1. CuMgGaTe3 (space group No. 8): ML-r²SCAN+rVV10 electron band mass 0.167 mₑ
2. silver dichloride (space group No. 12): ML-DFT-HSE06 estimated Eg 1.12 eV
3. Y3Fe6Si5 (space group Immm), neutral Fe vacancy, Fe-rich: ML-DFT-r2SCAN formation energy 1.13 eV
4. Sr2AlRuO6 (space group No. 2): ML-DFT-r2SCAN modulus of elasticity in shear 90 GPa
5. hexagonal MoS2(0001) with a D88 Ti5Si3(10-10) overlayer: ML-r²SCAN+rVV10 with HSE06 band edges (remark: this method failed a lab check) electron Schottky barrier 0.60 eV
6. Ca2Mo3O10 (space group No. 12): ML-r²SCAN+rVV10 bulk modulus B 143 GPa
7. Li2CaBr4 (space group Pca21), S on Br's site: ML-DFT-HSE06 (remark: further charges may be stable) (0/-1) acceptor level above the valence band 2.02 eV
8. Si0.56Ti0.44O1.17N0.55 glass: an ML model of a learned potential volumetric mass density 3.25 g/cm^3
9. K3Sc(PO4)2 (space group P-1): ML-r²SCAN+rVV10 estimated Eg 5.13 eV
10. LiNiSb (space group No. 216), (110)-oriented surface: ML-DFT-r2SCAN WF 4.09 eV
11. Ca6Ag4SnHg (space group No. 70): ML-DFT-r2SCAN free-carrier plasma frequency 3.02 eV
12. CsU2ThSb2Te2 (space group No. 166): ML-r²SCAN+rVV10 enthalpy of formation -1.10 eV/atom
13. KNaLiBaInTe3 (space group No. 156): ML-DFT-r2SCAN enthalpy of formation -1.22 eV/atom
14. SrLaCuO2(BO3) (space group No. 100): ML-r²SCAN, quasi-harmonic to first order αV/3 at 300 K (r2SCAN) 11.7 10⁻⁶/K
15. Ta2Pt9Cu (space group No. 123): ML-DFT-r2SCAN bulk modulus B 265 GPa
16. Ca2Fe22S33 (space group P1): ML-r²SCAN+U estimated Eg 0.31 eV